A fitted model's guesses for possibly hypothetical materials.

Task: estimate the ML-r²SCAN+rVV10 result for C₂₂H₃₂MnN₁₂O₁₀ [P1̄, No. 2].
Answer: distance to the next conduction band of its spin 0.14 eV